These calculated values have been blurred a little, so none is exact.

The value we adopt for the approximate PBE0 (−/0) thermodynamic transition level above the valence band edge of the C_N–N_O pair in sinoite (Si2N2O) is 2.62 eV.
For the segregation energy E_seg from the In0.5Ga0.5As interior of Se_As at the In0.5Al0.5As/In0.5Ga0.5As(001) interface (1.44 × 10¹⁴ atoms per square centimeter), approximate HSE06 yields 0.1 eV.
The predicted hole barrier from Mo0.5W0.5Se2 into WSeTe for a bilayer with WSeTe on top of W0.5Mo0.5Se2 (remark: this method failed a lab check: barrier for holes), using approximate r2SCAN+rVV10 with HSE06 band edges, is -0.56 eV.
Q: What is the approximate r2SCAN+rVV10 with HSE06 band edges electron barrier from In2Se3-tet into BiITe for a bilayer with BiITe on top of In2Se3-tet? A: -0.21 eV.
At the approximate r2SCAN level, the (2+/3+) thermodynamic transition level above the valence band edge for N on O's site next to P on Si's site in ZrSiO4 (I41/amd) (remark: the host may rearrange around N_O–P_Si(+3)) is about -0.26 eV.
Within approximate HSE06, the migration barrier in all three dimensions for silicon-vacancy-assisted migration of silicon-site selenium in 3C-SiC (F-43m, #216, neutral charge state, unpaired electrons: 2) (remark: In r2SCAN the search met a form with two or more host atoms on other elements' sites, 1.6 eV under the path's top) comes to 5.1 eV.
Entry for hexagonal BaAgSb(10-12) covered by orthorhombic YCuS2(100): approximate r2SCAN+rVV10 with HSE06 band edges hole barrier from YCuS2 into BaAgSb = -2.46 eV.
With exchange and correlation described by approximate dielectric-dependent hybrid with spin–orbit coupling, the hole barrier from K0.5Ag0.5NbO3 into KNbO3 for the Ag0.5K0.5NbO3/KNbO3 interface, pseudomorphic on NdScO3(001) is 0.21 eV.
Using approximate r2SCAN, we find that the segregation energy per defect for a Σ5(210) grain boundary in Rh with B in hole 1 and Si for its roomy atom is about -0.78 eV.
Modelling the Ba_Hf–In_Hf pair in monoclinic HfO2 (P21/c, #14) (remark: the host may rearrange around Ba_Hf–In_Hf(0); the host may rearrange around Ba_Hf–In_Hf(-1)) with approximate HSE06, one finds that the (−/0) thermodynamic transition level above the valence band edge is about 0.9 eV.
The (+/2+) thermodynamic transition level above the valence band edge for a vacancy of O next to a vacancy of O in hexagonal La2O3 (P-3m1), according to approximate HSE06, is 3.5 eV.
The approximate r2SCAN result for the upper bound on the 3D migration barrier of sulfur interstitial migration in monoclinic ZrO2 (P21/c, #14, 2+ charge state) is about 2.23 eV.
Going by approximate r2SCAN, the activation energy for diffusion for niobium-vacancy-assisted migration of niobium-site zinc in Nb should be about 3.1 eV.
The approximate r2SCAN dopant segregation energy (interface minus Si bulk) for S incorporated on Ge or Si sites at the boundary between the Si0.75Ge0.25 layer and the underlying Si(001) (1.69 × 10¹⁴ atoms per square centimeter) (remark: the alloy is an ordered stand-in) is -0.1 eV.
Turning to a-ZrO2 covered by crystalline W3MoN4 (remark: a learned potential made the glass), the approximate r2SCAN unrelaxed W_sep amounts to 3.17 J m-2.
Within the approximate HSE06 approximation, the metastable (−/0) thermodynamic transition level below the conduction band edge for a vacancy of La next to a vacancy of O in hexagonal La2O3 (P-3m1) (remark: the host may rearrange around v_La–v_O(0)) takes the value 4.4 eV.
The approximate HSE06 with spin–orbit coupling value of the electron barrier from In0.3125Al0.4375Ga0.25N into GaN for the In0.3125Al0.4375Ga0.25N/GaN interface, pseudomorphic on GaN(10−10) is 0.32 eV.
